According to an ML model of the study of adsorption in HSE06+D4 (starting from r2SCAN's structures), the triclinic Co<sub>8</sub>GeGa<sub>7</sub>(1-11) surface [P-1] has a ΔE_S* (HSE06+D4) of -1.86 eV.
At the ML model of the study of adsorption in HSE06 (starting from r2SCAN's structures) level, the orthorhombic BeAlPO<sub>4</sub>(100) surface [Pnma] shows a HSE06 ΔE<sub>ads</sub>(N) of 1.43 eV.
According to ML-RPBE, the orthorhombic Zr<sub>3</sub>TiMn<sub>6</sub>Ga<sub>6</sub>Si<sub>3</sub>(110) surface [Fmm2] has a RPBE ΔE<sub>ads</sub>(*O) of -1.48 eV.
According to ML-r2SCAN, the monoclinic CrHf<sub>2</sub>S<sub>4</sub>(110) surface [C2/m] has an energy of hydrogen adsorption with the regularized-restored SCAN (r²SCAN) functional of -0.05 eV.
According to ML-r2SCAN, the cubic Ir<sub>3</sub>Al(100) surface [Pm-3m] has an energy of oxygen adsorption with the regularized-restored SCAN (r²SCAN) functional of -0.14 eV.
According to an ML model of the study of adsorption in HSE06 (starting from r2SCAN+rVV10's structures), the monoclinic Sr<sub>3</sub>Pd<sub>4</sub>In<sub>7</sub>(11-1) surface [C2/m] has a HSE06 ΔE<sub>ads</sub>(O) of -0.46 eV.
At the ML-RPBE level, the trigonal Cu<sub>2</sub>NiSi(01-12) surface [P-3m1] shows a RPBE ΔE<sub>ads</sub>(*O) of 0.12 eV.
According to ML-r2SCAN, a (100) slab of tetragonal Ce2NdSi2 [#127] has a ΔE<sub>ads</sub>(CH<sub>3</sub>) at the r²SCAN level of -0.22 eV.
According to ML-RPBE, the (010) surface of Pt4Rh3Sr2 [Cmmm] has a RPBE ΔE<sub>ads</sub>(*O) of 0.04 eV.
At the ML-RPBE level, the rhombohedral Mn<sub>3</sub>Ta<sub>3</sub>Ge<sub>2</sub>(10-11) surface [R32] shows a ΔE_CH<sub>3</sub>* (RPBE) of 0.06 eV.
According to ML-r2SCAN, the orthorhombic Sc<sub>2</sub>ZrGeN(130) surface [Cmcm] has an energy of hydrogen adsorption with the regularized-restored SCAN (r²SCAN) functional of -1.35 eV.
According to ML-r2SCAN, the (0001) surface of SrCrC2 [R-3m] has an energy of hydrogen adsorption with the regularized-restored SCAN (r²SCAN) functional of -0.76 eV.
At the ML-r2SCAN level, the orthorhombic YCu<sub>3</sub>S<sub>4</sub>(010) surface [Pmn2<sub>1</sub>] shows a ΔE<sub>ads</sub>(OOH) at the r²SCAN level of 3.79 eV.
According to ML-BEEF-vdW, on RPBE's structures, the orthorhombic WO<sub>3</sub>In<sub>2</sub>(151) surface [Cmmm] has an adsorption energy ΔE_H calculated with the BEEF-vdW functional of -0.11 eV.
According to an ML model of the study of adsorption in HSE06 (starting from r2SCAN's structures), the hexagonal RhIr<sub>3</sub>Zn<sub>12</sub>(0001) surface [P-6m2] has a HSE06 ΔE<sub>ads</sub>(H) of -0.49 eV.
At the ML-RPBE level, the monoclinic Pd<sub>4</sub>AgTe(100) surface [P2<sub>1</sub>/m] shows a RPBE ΔE<sub>ads</sub>(*N) of 1.60 eV.